Estimated by a model fitted to DFT

surrogate r2SCAN+rVV10 predicts that Pm-3m KNiF3(100) on C2/m Al2O3(100) has a work of separation of 1.57 J/m^2.
surrogate r2SCAN+rVV10 predicts that NbRu(111) deposited on Tb2O2Te(101) (remark: this method failed a lab check: work of separation) has a work of separation of 2.12 J/m^2.
surrogate r2SCAN+rVV10 gives ScB2(0001) deposited on FePt(001) a work of separation of 5.97 J/m^2.
surrogate r2SCAN+rVV10 predicts that TaO2(100) deposited on K2SO4(100) (remark: this method failed a lab check: work of separation) has a work of separation of 0.62 J/m^2.
surrogate r2SCAN+rVV10 predicts that NdB6(111) deposited on TiTe2(0001) has a work of separation of 0.49 J/m^2.
surrogate r2SCAN+rVV10 gives TiC(100) deposited on TiPtGe(100) (remark: this method failed a lab check: work of separation) a work of separation of 1.68 J/m^2.
surrogate r2SCAN+rVV10 gives Ca(110) deposited on K2O(110) (remark: this method failed a lab check: work of separation) a work of separation of 1.01 J/m^2.
surrogate r2SCAN+rVV10 gives SrMg2Bi2(0001) deposited on RbSmSe2(10-14) a work of separation of 0.66 J/m^2.